monoclinic RhAg2YS4 [P2/m]
functional: ML-r2SCAN meta-GGA
elastic constant (C11): 121 GPa

orthorhombic MgBa2AsP [Cmc21]
functional: ML-r2SCAN+rVV10
elastic constant (C11): 82 GPa

monoclinic Al4Zn3Ag [C2/m]
functional: ML-r2SCAN meta-GGA
elastic constant (C11): 125 GPa

Ta3MoGa2C2 [P3m1]
functional: ML-r2SCAN meta-GGA
elastic constant (C11): 331 GPa

monoclinic RuCoSe4 [P21]
functional: ML-r2SCAN meta-GGA
elastic constant (C11): 222 GPa

orthorhombic Au4In2ZnCa [Cccm]
functional: ML-r2SCAN meta-GGA
elastic constant (C11): 106 GPa

monoclinic Rh3In5 [C2/m]
functional: ML-r2SCAN meta-GGA
elastic constant (C11): 157 GPa

cubic AgGaLa3 [Pm-3m]
functional: ML-r2SCAN meta-GGA
elastic constant (C11): 66 GPa

cubic InNbRu2 [Fm-3m]
functional: ML-r2SCAN meta-GGA
elastic constant (C11): 369 GPa

trigonal LaSc2 [P-3m1]
functional: ML-r2SCAN meta-GGA
elastic constant (C11): 73 GPa

trigonal Cr2CaSrO8 [P-3m1]
functional: ML-r2SCAN meta-GGA
elastic constant (C11): 89 GPa

orthorhombic Al2BaS6 [Cmce]
functional: ML-r2SCAN meta-GGA
elastic constant (C11): 77 GPa